ML-r2SCAN gives amorphous Ge65As19Si16 oxide (remark: a learned potential made the glass) a static dielectric constant of 5.6. ML-r2SCAN gives RbK6B2O6F (Pnma) an ion-clamped dielectric constant (r²SCAN) of 2.4. ML-r2SCAN+rVV10 predicts that Os(0001) on Na2O(111) (antifluorite structure) (remark: this method failed a lab check) has a work of separation of 0.7 J/m2. ML-r2SCAN with HSE06 band edges gives a BaSi6 contact to AlGaN2 (0001) (remark: this method failed a lab check) an n-type SBH of 0.5 eV. ML-r2SCAN predicts that a-Hf0.53Zr0.29Si0.18O1.581N0.279 (remark: a learned potential made the glass) has a static dielectric constant of 19. ML-r2SCAN+rVV10 with HSE06 band edges gives Amm2 BaTiO3 (100)/Immm CsS (101), coincidence cell 2 a VBO (BaTiO3 relative to CsS) of -2.1 eV. ML-r2SCAN+U and HSE06 gives Sr2YNi2GaO7 (Ima2) a low-frequency dielectric constant of 14. ML-r2SCAN predicts that Cu3MgSiH4 (C2/c) has a shear elastic modulus of 35 GPa. ML-r2SCAN+rVV10 gives Mg5P2Te2 (R-3m) a mh of 0.6 m0. ML-r2SCAN predicts that the Nd3LiGeS7(10-10) surface (P63) (from the bulk band edges) (remark: 4f levels left out) has an ionization potential of 5.4 eV. ML-r2SCAN+rVV10 gives AgMg(110) on BaO(001) (rock salt structure) (remark: this method failed a lab check) a work of separation of 0.7 J/m2. ML-HSE06+D3 predicts that SbI3 (Pnma) has a predicted Eg of 2.7 eV. ML-r2SCAN gives an amorphous SiO2/HfO2 stack with an oxide layer whose cations are 75% strontium and 25% zirconium (remark: a learned potential made the glass; this method failed a lab check; the HfO2 is largely crystalline) a shift in threshold voltage of -0.95 V. ML-r2SCAN predicts that Pd4SnSb (Pnma) has a predicted Eg of 0.0 eV. an ML model of a dielectric-dependent hybrid + spin-orbit coupling gives a LaInO3/KTaO3 heterostructure on SrSnO3(001) (remark: this method failed a lab check) a CBO (KTaO3 relative to LaInO3) of -1.4 eV. ML-r2SCAN on a learned potential's paths gives migration of the La interstitial in Hf2La2O7 (P21/c) (ion charge: 3, path: the easiest) a migration energy ΔEm of 1.9 eV. ML-r2SCAN+rVV10 with HSE06 band edges predicts that a Ga-on-La substitution in LaSrSbTe (R3m) (remark: further charges may be stable) has a (0/1-) thermodynamic transition level above the valence band edge of 0.8 eV. ML-r2SCAN with hybrid band edges predicts that a-Ti0.7Zr0.3O2 on 4H-SiC (remark: a learned potential made the glass; this method failed a lab check) has a CBO (Ti0.7Zr0.3O2 relative to 4H-SiC) of -0.3 eV. ML-HSE06 + spin-orbit coupling predicts that In0.125Al0.5625Ga0.3125N/AlN on Al0.625Ga0.375N(0001) (remark: this method failed a lab check) has a CBO (AlN relative to In0.125Al0.5625Ga0.3125N) of 1.2 eV. ML-r2SCAN with HSE06 band edges predicts that a Ru-on-O substitution in Mg2SrO3 (P-3m1) (remark: further charges may be stable) has a (0/1-) thermodynamic transition level above the valence band edge of 3.2 eV. ML-r2SCAN+rVV10 gives a neutral Ni vacancy in Ni3PTe4 (I-42m) (Ni-rich) a ΔEf of 0.4 eV. ML-r2SCAN+rVV10 predicts that CsSr14Ce7Th7As29 (P-1) has a mh of 3.0 m0. ML-PBEsol gives Ta3Sn2Ir14W (Ibam) a bulk modulus B of 308 GPa. ML-r2SCAN predicts that Hf6Ga4Si15Ir10 (C2/m) has a bulk modulus B of 195 GPa.